Machine-learning estimates for known or invented materials (not simulated directly).

formula, functional, remark, estimated gap with tail states [eV]
amorphous As90Y10 oxynitride with 14% N, ML-hybrid DFT (HSE06), a learned potential made the glass, 3.70
amorphous Si0.45Ta0.38Al0.17O1.48N0.42, ML-hybrid DFT (HSE06), a learned potential made the glass, 3.64